Crystal & Theory & Remark & Electron barrier [eV] \\
\hline
Ge2B2O7 gate dielectric on Si & ML-r2SCAN with hybrid band edges & a learned potential made the glass; this method failed a lab check & 1.92 \\